Estimated by a model fitted to DFT

surrogate HSE06 gives substitutional Y on the Hf sublattice beside a Hf_O substitution in monoclinic HfO2 (remark: shallow levels aren't counted) a +3/+1 ionization level above the VBM of 3.37 eV.